Learned estimates of DFT results for real and hypothetical materials (not calculations)

formula  space group  functional  electron effective mass in the ab plane [m₀]
trigonal Ru2CaO6  P-31m  ML-r²SCAN  3.1
rhombohedral SrOHF  R3m  ML-r²SCAN+U+rVV10  0.52